Estimates for ideal, clean interfaces

Q: What does ML-predicted r²SCAN+rVV10 give for the titanium aluminide (101)/copper(111) interface?
A: The ideal work of separation (W_sep) is 3.48 J m⁻².

Q: What does ML-predicted r²SCAN+rVV10 give for the VNi₃(001)/barium hexafluorosilicate (11-20) interface (remark: this method failed a lab check: work of separation)?
A: The ideal work of separation (W_sep) is 0.59 J m⁻².

Q: What does ML-predicted r²SCAN+rVV10 give for the TaIr₃(100)/Sr₃Ti₂O₇(001) interface (remark: this method failed a lab check: work of separation)?
A: The ideal work of separation (W_sep) is 2.76 J m⁻².

Q: What does ML-predicted r²SCAN+rVV10 give for the YGa₂(11-20)/Y₄C₅(100) interface?
A: The ideal work of separation (W_sep) is 1.54 J m⁻².

Q: What does ML-predicted r²SCAN+rVV10 give for P63/mmc Ru(10-10) on Cmce CoGe2(201)?
A: The ideal work of separation (W_sep) is 3.92 J m⁻².

Q: What does ML-predicted r²SCAN+rVV10 give for the Rb₂HgO₂(001)/ruthenium disulfide (100) interface?
A: The ideal work of separation (W_sep) is 0.31 J m⁻².

Q: What does ML-predicted r²SCAN+rVV10 give for Fm-3m Co2MnSn(110) on P63/mmc Mo2GaC(10-10)?
A: The ideal work of separation (W_sep) is 2.66 J m⁻².

Q: What does ML-predicted r²SCAN+rVV10 give for the NbIr(101)/Ni₃Ge(111) interface?
A: The ideal work of separation (W_sep) is 4.3 J m⁻².

Task: estimate the ML-predicted r²SCAN+rVV10 result for the ytterbium disilicide (11-21)/boron arsenide (110) interface (remark: this method failed a lab check: work of separation).
Answer: ideal work of separation (W_sep) 1.95 J m⁻²

Q: What does ML-predicted r²SCAN+rVV10 give for the tin(100)/BaPd(111) interface?
A: The ideal work of separation (W_sep) is 1.54 J m⁻².

Task: estimate the ML-predicted r²SCAN+rVV10 result for Fm-3m Pd(111) on P63/mmc Ti(10-10).
Answer: ideal work of separation (W_sep) 5.48 J m⁻²

Q: What does ML-predicted r²SCAN+rVV10 give for the niobium ditelluride (20-1)/hafnium nitride (100) interface?
A: The ideal work of separation (W_sep) is 1.55 J m⁻².

Task: estimate the ML-predicted r²SCAN+rVV10 result for the LaCuO₃(01-12)/perovskite calcium stannate (010) interface (remark: this method failed a lab check: work of separation).
Answer: ideal work of separation (W_sep) 3.15 J m⁻²

Task: estimate the ML-predicted r²SCAN+rVV10 result for Pm-3m YZn(100) on R-3m RbErS2(10-14) (remark: this method failed a lab check: work of separation).
Answer: ideal work of separation (W_sep) 1.29 J m⁻²

Q: What does ML-predicted r²SCAN+rVV10 give for P4/mmm Ba2Nb5O9(001) on Pnma BiCuS2(001) (remark: this method failed a lab check: work of separation)?
A: The ideal work of separation (W_sep) is 1.23 J m⁻².

Task: estimate the ML-predicted r²SCAN+rVV10 result for the hafnium(10-11)/magnesium(10-11) interface.
Answer: ideal work of separation (W_sep) 2.76 J m⁻²